Estimated by a model fitted to DFT

Within ML-estimated r2SCAN+rVV10, rhombohedral KLaO₂(0001) on top of orthorhombic SrZnO₂(001) is found to have an ideal work of separation of 0.33 J/m2.
Pm-3m NbO(100) on Im-3m Ta(100) was studied in ML-estimated r2SCAN+rVV10, where its ideal work of separation equals 4.02 J/m2.
Within ML-estimated r2SCAN+rVV10, cubic YZn(110) on top of orthorhombic Co₂Si(100) is found to have an ideal work of separation of 3.85 J/m2.
Within ML-estimated r2SCAN+rVV10, P-3m1 CaCd2P2(0001) on P-3m1 Ho2O2Se(0001) is found to have an ideal work of separation of 0.61 J/m2.
Within ML-estimated r2SCAN+rVV10, fcc Al(111) on top of cubic LaSn₃(110) is found to have an ideal work of separation of 1.28 J/m2.
C2/m MnPS3(001) on Pnma TcP3(100) was studied in ML-estimated r2SCAN+rVV10, where its ideal work of separation equals 0.34 J/m2.
cubic CoSi₂(111) on top of rhombohedral RbLaSe₂(0001) was studied in ML-estimated r2SCAN+rVV10 (remark: this method failed a lab check: work of separation), where its ideal work of separation equals 0.41 J/m2.
orthorhombic Mo₂C(010) on top of ε-ZnO₂H₂(101) was studied in ML-estimated r2SCAN+rVV10 (remark: this method failed a lab check: work of separation), where its ideal work of separation equals 1.6 J/m2.
Within ML-estimated r2SCAN+rVV10, tetragonal TaP(101) on top of monoclinic MoO₂(010) is found to have an ideal work of separation of 2.22 J/m2.
Within ML-estimated r2SCAN+rVV10, Immm Nb3B4(001) on Cmmm Ta5B6(010) is found to have an ideal work of separation of 6.29 J/m2.
Within ML-estimated r2SCAN+rVV10, rutile RuO₂(110) on top of trigonal BaMg₂As₂(0001) (remark: this method failed a lab check: work of separation) is found to have an ideal work of separation of 1.77 J/m2.
Within ML-estimated r2SCAN+rVV10, hexagonal Pt₂Ge(101̄0) on top of tetragonal Ta₅Si₃(110) is found to have an ideal work of separation of 4.99 J/m2.
hexagonal Nb₃Se₄(101̄0) on top of hexagonal LiPd(101̄0) was studied in ML-estimated r2SCAN+rVV10, where its ideal work of separation equals 1.69 J/m2.
tetragonal TiGa₃(001) on top of cubic SiC₂N₄(110) was studied in ML-estimated r2SCAN+rVV10 (remark: this method failed a lab check: work of separation), where its ideal work of separation equals 0.62 J/m2.
Within ML-estimated r2SCAN+rVV10, cubic ZrRh₃(100) on top of tetragonal Ti₃Ge(110) is found to have an ideal work of separation of 4.72 J/m2.
Within ML-estimated r2SCAN+rVV10, cubic SrPd₂(111) on top of L12 NbIr₃(110) is found to have an ideal work of separation of 2.81 J/m2.